K₂Se(111)/NbFeSb(110)
functional: ML-r2SCAN+rVV10
remark: this method failed a lab check
work per unit area to separate the interface into two free surfaces: 0.63 J m-2

Pnma NiGe(001) on F-43m BeS(111)B, fit 2
functional: ML-r2SCAN+rVV10
remark: this method failed a lab check
work per unit area to separate the interface into two free surfaces: 1.09 J m-2

BeAl₂O₄(100)/Nb₂O₅(100)
functional: ML-r2SCAN+rVV10
remark: this method failed a lab check
work per unit area to separate the interface into two free surfaces: 1.92 J m-2

VP(10-10)/BaI₂(101)
functional: ML-r2SCAN+rVV10
remark: this method failed a lab check
work per unit area to separate the interface into two free surfaces: 0.41 J m-2

P-6m2 InSe(0001) on Fm-3m Rb2Se(111)
functional: ML-r2SCAN+rVV10
remark: this method failed a lab check
work per unit area to separate the interface into two free surfaces: 0.19 J m-2

Fm-3m NiSi2(110) on Im-3m Li(100)
functional: ML-r2SCAN+rVV10
remark: this method failed a lab check
work per unit area to separate the interface into two free surfaces: 1.96 J m-2

ZrSi₂(001)/Li₂Se(110)
functional: ML-r2SCAN+rVV10
remark: this method failed a lab check
work per unit area to separate the interface into two free surfaces: 0.66 J m-2

P63/mmc Hf2S(10-10) on I4/mmm Hf3Te2(001)
functional: ML-r2SCAN+rVV10
remark: this method failed a lab check
work per unit area to separate the interface into two free surfaces: 0.80 J m-2

KYS₂(0001)/MoSe₂(0001)
functional: ML-r2SCAN+rVV10
remark: this method failed a lab check
work per unit area to separate the interface into two free surfaces: 0.24 J m-2

CaS(100)/WC(10-11)
functional: ML-r2SCAN+rVV10
remark: this method failed a lab check
work per unit area to separate the interface into two free surfaces: 1.58 J m-2

AgInSe₂(110)/Bi₂Te₂S(0001)
functional: ML-r2SCAN+rVV10
remark: this method failed a lab check
work per unit area to separate the interface into two free surfaces: 0.24 J m-2

AgBr(100)/SiC₂N₄(110), coincidence cell 3
functional: ML-r2SCAN+rVV10
remark: this method failed a lab check
work per unit area to separate the interface into two free surfaces: 0.30 J m-2